Machine-learning estimates, not calculations

formula & symmetry & case & theory & result \\
\hline
4H-SiC & - & sulfur on the silicon site beside sulfur replacing a carbon atom & ML-predicted HSE06 & energy released by the reaction S_C(+2) + S_Si(+2) → S_C–S_Si(+4) -2.18 eV \\
zinc-blende GaAs & F-43m & P_Ga-Si_As pair & ML-predicted HSE06 & reaction energy gain for P_Ga(0) + Si_As(-1) → P_Ga–Si_As(-1) 0.44 eV \\
zinc-blende AlAs & F-43m & one Hf atom in place of a host Al atom and Sn occupying one Al site on neighbouring sites & ML-HSE06 & energy gain upon Hf_Al(0) + Sn_Al(+1) + e⁻ → Hf_Al–Sn_Al(0) 0.13 eV \\
zinc-blende CdTe & - & vacancy left by a missing Te atom with Br occupying one Te site as its nearest neighbour & ML-estimated HSE06 & E_B (neutral) 0.28 eV \\
2H-WS2 & - & Fe at an interstitial site adjacent to one P atom in place of a host S atom & estimated HSE06 & neutral-state association energy 1.86 eV \\
Si & - & complex of vanadium at an interstitial site and a substitutional Sc impurity & ML-estimated HSE06 & binding energy E$_{b}$ for Sc$_\text{Si}^{-1}$ + vanadium$_\text{i}^{+2}$ -> (Sc$_\text{Si}$-vanadium$_\text{i}$)$^{+1}$ (isolated defects minus complex) 1.36 eV \\
θ-Al2O3 & - & selenium substituting for oxygen beside a beryllium atom occupying an aluminum site & ML-HSE06 & pair binding energy (Be_Al(-1) + Se_O(+1) → Be_Al–Se_O(0)) 1.6 eV \\
β-Ga2O3 & - & In_Ga substitution paired with a Be_i interstitial & estimated HSE06 & energy lowering upon pairing, In_Ga(0) + Be_i(+2) → In_Ga–Be_i(+2) 0.02 eV \\
alpha-SnO & - & Y substituting for Sn with a single Ti atom replacing Sn as its nearest neighbour & ML-HSE06 & energy lowering upon pairing, Ti_Sn(0) + Y_Sn(+1) → Ti_Sn–Y_Sn(+1) 0.03 eV \\
monoclinic HfO2 & - & Si on Hf's site next to interstitial Li & ML-predicted HSE06 & binding energy (Fermi level at mid-gap) 0.9 eV \\
zircon, ZrSiO4 & - & interstitial H and one C atom in place of a host O atom side by side & estimated HSE06 & binding energy of the -1 complex 3.02 eV \\
HfZrO4 & Pc & single Li interstitial next to one Sr atom in place of a host Hf atom, an ordered alloy & ML-estimated HSE06 & binding energy (positive if they attract) (between neutral defects) 4.26 eV \\
β-Si3N4 & - & complex of Ca at a Si site and Zr substituting for Si & ML-predicted HSE06 & binding energy (positive if they attract) (Ca_Si(0) + Zr_Si(0) → Ca_Si–Zr_Si(0)) 0.56 eV \\
α-quartz GeO2 & - & nearest-neighbor pair of Na at a Ge site and Al substituting for Ge & surrogate HSE06 & binding energy (positive if they attract) (Al_Ge(-1) + Na_Ge(0) → Al_Ge–Na_Ge(-1)) 1.21 eV \\
In0.5Ga0.5As, with In and Ga in alternate (001) planes (the real alloy is mostly random) & - & C in place of one As atom next to Cd in place of one In atom & surrogate HSE06 & binding energy (positive if they attract) (between neutral defects) -0.25 eV \\
crystalline InGaZnO4, with Ga and Zn ordered in rows & - & Si_Ga-V_In pair & surrogate HSE06 & fixed-charge binding energy for Si_Ga(+1) + v_In(0) + h⁺ → Si_Ga–v_In(+2) 0.29 eV \\